Q: What does ML-r2SCAN shifted to the HSE06 gap give for Sr5(PO4)3Br in P63/m?
A: The lowest photon energy with direct absorption coefficient α_dir ≥ 1 μm⁻¹ is 7.22 eV.

Task: estimate the ML-r2SCAN+rVV10 with HSE06 band edges result for Pnma Zr3N4(101) on P41212 TeO2(101).
Answer: electron barrier from TeO2 into Zr3N4 -0.48 eV

Task: estimate the ML-DFT (r2SCAN) result for Zr4AlSb in I4mm.
Answer: imaginary part of the interband dielectric function at 5 eV 9.2

Task: estimate the ML-r2SCAN+U result for Sc5V2Co6Sn3O24 in P4_2/nnm.
Answer: saturation magnetic polarisation J_s 0.015 T